These calculated values have been blurred a little, so none is exact.

The approximate r2SCAN+rVV10 with HSE06 band edges value of the conduction-band offset (LaOCl minus SiH) for LaOCl on SiH is about 0.45 eV.
Property: upper limit of the migration energy for three-dimensional diffusion; system: Ag_i diffusion in rutile tin dioxide (P42/mnm, q=+2, unpaired electrons: 1); approximate DFT (r2SCAN) value: about 1.5 eV.
Next is a Σ5(310) grain boundary in tungsten with carbon segregated to interstitial site 1, where approximate r2SCAN (Ansatz, relaxing) puts the E_seg per defect at about -2.88 eV.
We consider the Na interstitial at the interface between the Si layer and the underlying Si0.75Ge0.25(001) (1.66×10¹⁴ per cm²) (remark: the alloy is an ordered stand-in), for which the approximate hybrid DFT (HSE06) energy of segregation from the silicon interior to the interface is about -0.14 eV.
Approximate DFT (r2SCAN) puts the E_m (3D) for W-vacancy-assisted migration of W-site Ga in tungsten at about 2.44 eV.
For the conduction-band offset (LaOBr minus PdS2) of a LaOBr/PdS2 heterobilayer, approximate r2SCAN+rVV10 with HSE06 band edges yields about 1.5 eV.
With exchange and correlation described by approximate hybrid DFT (HSE06), the E_m (3D) for Sn migration by the interstitial mechanism in TiO2 (I41/amd, anatase, charge +4) (remark: In r2SCAN a form with the displaced host atom further from the guest, or the host further rearranged, lies up to 0.2 eV below the lowest compact form) is about 1.50 eV.
At the approximate HSE06+SOC level, the valence-band offset (Hg0.125Mg0.875S minus Zn0.4375Cd0.5625S) for Hg0.125Mg0.875S/Zn0.4375Cd0.5625S on GaAs(110) is about -0.4 eV.
Based on approximate r2SCAN (VASP, relaxed), the segregation energy relative to the bulk for the Si0.5Ge0.5/amorphous Ti0.50(Si,Ge)0.50 interface (sample 11) with S in place of Si at site 1 of layer 1 (neighboring atoms: 2 Ge and 2 Si) is estimated at -1.43 eV.
As for a MoTeSe/WSSe heterobilayer (remark: this method failed a lab check: barrier for holes), the valence-band offset (WSSe minus MoTeSe) with approximate r2SCAN+rVV10 with HSE06 band edges comes out at about 0.72 eV.
The predicted solute–vacancy binding energy E_b (E_b > 0 for attraction) for Ru-vacancy-assisted migration of Ru-site Ni in ruthenium, using approximate DFT (r2SCAN), is about 0.09 eV.
The (2+/0) CTL above the VBM obtained with approximate DFT (r2SCAN) for Ti on Al's site next to interstitial H in wurtzite AlN (P63mc) is 1.9 eV.
In the case of F_i diffusion in gallium arsenide (q=-1), the E_m (3D) from approximate hybrid DFT (HSE06) is 1.29 eV.
The ideal work of separation for TlInS2(0001) covered by V2AlC(0001) (remark: this method failed a lab check: work of separation), according to approximate r2SCAN+rVV10, is about 0.43 J/m^2.
